- Pd2Mn2Ca (C2/c), (112) surface: ML-DFT-r2SCAN work function 3.67 eV
- tetragonal Be5Zn7P8 (P-4m2): ML-DD-r2SCANH with spin-orbit coupling estimated band gap 1.27 eV
- cubic Rb3Al2Ge6Pt4Au (Fm-3m): ML-GW (G0W0@HSE06) estimated band gap 0.28 eV
- monoclinic Y5Zn6SiSnMo9 (Pm), (20-1) facet: ML-DFT-r2SCAN work function 3.60 eV